Estimates, from a fitted model

For each compound: ML-estimated smallest direct gap [eV]; ML-estimated volume per atom [Å³]; ML-estimated characteristic Debye temperature [K]; ML-estimated energy gap [eV]
Fe₄SiC₄: 0.78 9.33 624 0.74
P₀.₀₂₆Ge₀.₉₆₆Bi₀.₀₀₁₆Sb₀.₀₀₆₄: 0.77 22.7 337 0.64
CsSe: 2.3 43.9 123 2.04
Ho0.86Er0.14S1.95: 2.0 20.2 301 1.94
BaSr₆Si₂SnO₁₃: 5.6 14.76 412 4.92
K3LaBr6: 5.5 36.8 146 5.19
Ag2BiBr5 (R-3m): 2.6 29.8 120 2.27
V₀.₂₆Fe₁.₇₄O₃ (R3̄c, #167): 1.9 10.17 563 1.93
InP₀.₉Sb₀.₁: 1.3 26.2 286 1.12
Cd3Te2I2: 2.4 35.3 124 2.35